Output of a DFT surrogate for materials that may not exist (not first-principles results):

[ML-DFT-r2SCAN] monoclinic Ge1 Mn2 O6 in Cc: maximum shear piezoelectric response d_shear = 2.1 pC/N
[ML-DFT-r2SCAN] Sc4CoCu2Zn in R-3m: highest spin moment in any atom-centred sphere = 1.3 Bohr magnetons
[ML-DFT-r2SCAN] monoclinic Ag2 La2 O5 Se2 W1 in P2/m: estimated smallest same-k valence-to-conduction gap with SOC = 1.2 eV
[ML-DFT-r2SCAN] MnRu2 in Cmcm (remark: probably metallic, and in good metals electrons carry most of the heat): κ_min = 1.2 W/mK
[ML-r²SCAN shifted to the HSE06 gap] monoclinic Ga4 S48 Sn1 Tl1 V24 in Cm: estimated excess of the optical onset over the energy gap = 0.06 eV
[ML-DFT-r2SCAN] Ti2SnC in P63/mmc: N(E_F) including spin-orbit coupling = 0.46 per eV per atom
[ML-DFT-r2SCAN] monoclinic O3 Sr2 Zn1 in C2/c: lattice vibrational free energy at 100 K = 45 meV atom⁻¹
[ML-DFT-r2SCAN] orthorhombic Ag5 La6 Zn1 in Cmmm: VLT (10 nm film) = 33 %